# Predictions of a model fitted to DFT for real and hypothetical materials (not simulated directly)

[ML-r2SCAN+rVV10] ML GaS contacted by VSe2: work per unit area to rigidly separate the interface = 0.26 J m-2
[ML-r2SCAN+rVV10] ML PdS2 contacted by Re (0001): work per unit area to rigidly separate the interface = 3.47 J m-2
[ML-r2SCAN+rVV10] ML WSSe (S side down) contacted by NbSe2: work per unit area to rigidly separate the interface = 0.30 J m-2
[ML-r2SCAN+rVV10] monolayer Sb2Te3 on CoSi2(111): work per unit area to rigidly separate the interface = 0.66 J m-2
[ML-r2SCAN+rVV10] ML WSi2N4 contacted by Pb (110): work per unit area to rigidly separate the interface = 0.29 J m-2
[ML-r2SCAN+rVV10] ML phosphorene contacted by As (01-12): work per unit area to rigidly separate the interface = 0.39 J m-2
[ML-r2SCAN+rVV10] ML GaSe contacted by TiSe2: work per unit area to rigidly separate the interface = 0.25 J m-2
[ML-r2SCAN+rVV10] ML ZrNCl contacted by Zn (0001): work per unit area to rigidly separate the interface = 0.31 J m-2
[ML-r2SCAN+rVV10] monolayer PbI2 on Rh(100): work per unit area to rigidly separate the interface = 1.95 J m-2
[ML-r2SCAN+rVV10] monolayer MoSi2N4 on V(110): work per unit area to rigidly separate the interface = 1.10 J m-2
[ML-r2SCAN+rVV10] ML MoTe2 contacted by IrO2 (110): work per unit area to rigidly separate the interface = 0.55 J m-2
[ML-r2SCAN+rVV10] monolayer ZrSe3 on NiSi2(111): work per unit area to rigidly separate the interface = 0.99 J m-2